the Pd (111)/Ti-terminated Ti₂SnC (0001) (211 MAX structure) interface was studied in ML-r2SCAN+rVV10 (remark: this method failed a lab check), where its contact angle θ equals 0 °.

the Pm3̄m CsPbCl₃ (110)/Fd3̄m Si (100) heterointerface was studied in ML-r2SCAN+rVV10 with HSE06 band edges, where its conduction band lineup (CsPbCl₃ measured from Si) equals 0.1 eV.

C14H17IO3 (P-1) was studied in ML-r2SCAN+rVV10 shifted to the HSE06 gap, where its birefringence in the long-wavelength limit equals 0.19.

GeSi₂ (R3̄m) was studied in ML-r2SCAN meta-GGA, where its mass density equals 3.3 g/cc.